Estimated by a model fitted to DFT

{"compound": "gallium(III) nitride (GaN)", "system": "complex of an Y-for-Ga substitution and a Sr-for-Ga substitution", "method": "surrogate HSE06 hybrid DFT", "remark": "shallow levels aren't counted", "donor level (1+/0) above Ev [eV]": 0.31}
{"compound": "zinc telluride (ZnTe)", "system": "C hopping between interstitial positions, net charge 0", "method": "ML-r2SCAN meta-GGA", "migration barrier [eV]": 0.64}
{"compound": "lithium metatantalate (LiTaO₃)", "space_group": "R3c, rhombohedral", "system": "As hopping between interstitial positions, rhombohedral, singly positive", "method": "ML-HSE06 hybrid DFT", "migration barrier [eV]": 1.03}
{"compound": "aluminium nitride (AlN)", "system": "complex of a Na-for-Al substitution and a Be-for-Al substitution", "method": "ML-estimated HSE06 hybrid DFT", "Eb (isolated defects minus complex) for Be_Al (q = -1) + Na_Al (q = 0) ⇌ (Be_Al-Na_Al) (q = -1) [eV]": 0.69}
{"compound": "rhombohedral LaAlO3", "space_group": "R-3c", "system": "Sn on Al's site next to interstitial Li", "method": "ML-predicted HSE06 hybrid DFT", "Eb (isolated defects minus complex) for EF at midgap [eV]": -0.08}
{"compound": "bixbyite indium sesquioxide", "space_group": "Ia3̄, cubic", "system": "complex of interstitial Ni and a N-for-O substitution", "method": "ML-estimated HSE06 hybrid DFT", "remark": "shallow levels aren't counted", "transition level (6+/5+) above Ev [eV]": 0.4}
{"compound": "m-hafnium dioxide", "system": "complex of a P-for-Hf substitution and a Cd-for-Hf substitution", "method": "ML-estimated HSE06 hybrid DFT", "remark": "shallow levels aren't counted", "transition level (3-/5-) above Ev [eV]": 5.48}
{"compound": "4H-carborundum", "system": "complex of an In-for-C substitution and a B-for-Si substitution", "method": "ML-predicted HSE06 hybrid DFT", "Eb (isolated defects minus complex) for B_Si (q = -1) + In_C (q = +1) ⇌ (B_Si-In_C) (q = 0) [eV]": 2.31}
{"compound": "zinc(II) oxide (ZnO)", "system": "complex of interstitial Cr and a Li-for-Zn substitution", "method": "ML-predicted HSE06 hybrid DFT", "Eb (isolated defects minus complex) for EF at the VBM [eV]": 2.23}
{"compound": "wurtzite BeO", "space_group": "P63mc", "system": "C on O's site next to Zn on Be's site", "method": "ML-HSE06 hybrid DFT", "Eb (isolated defects minus complex) for C_O (q = +2) + Zn_Be (q = 0) ⇌ (C_O-Zn_Be) (q = +2) [eV]": 1.27}
{"compound": "magnesia (MgO)", "system": "complex of interstitial Cl and a F-for-O substitution", "method": "ML-estimated HSE06 hybrid DFT", "Eb (isolated defects minus complex) for EF at the VBM [eV]": -0.21}
{"compound": "theta-aluminium oxide", "system": "complex of interstitial Cl and a Be-for-Al substitution", "method": "estimated HSE06 hybrid DFT", "Eb (isolated defects minus complex) for neutral pair from neutral constituents [eV]": 2.96}